Estimates, from a fitted model

Each compound, then its ML-estimated energy gap [eV]
Cs1.2Sn0.8Si3, 1.1
BaYZn2.9Cu0.1GaO7, 3.4
Ag3P0.1As0.9S3, 2.1
Y0.2In0.8N, 1.6
Cs2SnI0.14Cl5.86, 4.3
Mn(NSiO)2 (C2/m), 4.4
Si3Se4, 2.3
Al2HgS3.98O0.02, 3.2
Li3AlLa2O6, 6.0
Co2Si2Hg6TeO8, 2.0
Ba3N2 (Ia-3), 0.8
CsDy0.9Er0.1ZnS3, 3.2
Sr2Mo3O8 (P6_3mc), 1.0
Sn2Y2Te5, 0.51
BaIn2SnSe6, 1.8
Ge0.95Si0.05As, 0.9